Calculated results with some random noise added

4H-carborundum, silicon-on-carbon antisite paired with a carbon-on-silicon antisite by approximate HSE06 → (1+/0) defect level above the top of the valence band 0.69 eV
θ-Al2O3 (C2/m), N on O's site next to a vacancy of Al by approximate HSE06 (remark: N_O–v_Al(+4) may not be converged; N_O–v_Al can rearrange into a lower defect) → (4+/3+) defect level above the top of the valence band 0.44 eV
wurtzite aluminium nitride, zinc atom occupying an aluminum lattice site paired with a gallium atom occupying an aluminum lattice site by approximate HSE06 → (0/1-) defect level below the bottom of the conduction band 4.59 eV
wurtzite GaN (P63mc), B on Ga's site next to C on N's site by approximate HSE06 → E_b (positive means attraction) for B_Ga^{0} + C_N^{0} ⇌ (B_Ga–C_N)^{0} 0.52 eV